Sn in I41/amd, dilute Cr solute; ML-r2SCAN; heat of solution from its element 0.97 eV
RaInOHS2 in R-3m, No. 166; ML-HSE06+D3; estimated band gap 2.59 eV
MnBr4 in P2/c, No. 13; ML-r2SCAN+U+rVV10; estimated band gap 0.05 eV
Fe7Cr8DyO32F8 in P21/m, No. 11; ML-r2SCAN+U; bulk modulus 71 GPa
Ag5Cu2 (10-1) surface in C2/m, No. 12; ML-r2SCAN; work function 4.30 eV
trigonal CaMg2Bi2(0001)/hexagonal CdS(0001)A heterojunction; ML-r2SCAN+rVV10 with HSE06 band edges; valence offset (film less substrate) 2.16 eV
In0.375Ga0.625As0.875Sb0.125/In0.9375Ga0.0625P0.3125Sb0.6875 on GaSb(001); ML-HSE06 with spin–orbit coupling (remark: this method failed a lab check); electron barrier from the first layer into the second 0.40 eV
ML ZrSe2/Au(100); ML-r2SCAN+rVV10; unrelaxed work of separation 0.75 J/m²
Mn2Pt3O8 in C2/m; ML-HSE06; estimated band gap 2.56 eV
amorphous Hf52Ti41Ru7 oxide; ML-r2SCAN+rVV10 (remark: a learned potential made the glass); density 7.14 g/cm³
Cu3Mg2P (11-22) surface in P63/mmc, No. 194; ML-r2SCAN; surface energy 1.19 J/m2
Ga2ZnAl2ScSr2 in F-43m, No. 216; ML-r2SCAN; plasma frequency 4.25 eV
CdS0.4375Se0.5625/ZnTe heterojunction, strained to GaSb (001); ML-HSE06 with spin–orbit coupling (remark: this method failed a lab check); hole barrier from the first layer into the second -0.93 eV
VRh/InP(001) metal-semiconductor junction; ML-r2SCAN; interface energy -0.07 J/m²
Al2CaSiN4 in Pmn21, No. 31, at 300 K; ML-r2SCAN; isotopically pure lattice thermal conductivity 31.8 W/(m K)
Ti3Ac2Te9 in C2, No. 5; ML-r2SCAN; estimated band gap 0.03 eV
Zn2BaO3 in I41/amd, No. 141; ML-HSE06; estimated band gap 3.40 eV
amorphous SiO2 covered by PdNi; ML-r2SCAN (remark: a learned potential made the glass); unrelaxed work of separation 0.52 J/m²
potassium manganese phosphate in P1, No. 1; ML-r2SCAN+U; mean electron effective mass 0.56 m_e
FeMo2S4 in C2/c, (10-1) surface, from the bulk band edges; ML-r2SCAN; ionization energy 4.83 eV
Ga3Pd4Ho2 in Cmce, No. 64; ML-r2SCAN; phonon-limited resistivity at 300 K 76 μΩ cm
Tb4RuAl12 in Im-3m; ML-r2SCAN; bulk modulus 89 GPa
cubic TaN(100) on top of cubic RbH(100); ML-r2SCAN+rVV10 with HSE06 band edges (remark: this method failed a lab check); electron barrier 0.36 eV
Mg2K (10-12) surface in P63/mmc, No. 194; an ML model of the study of adsorption in HSE06 (starting from r2SCAN's structures); adsorption energy of H by HSE06 -0.33 eV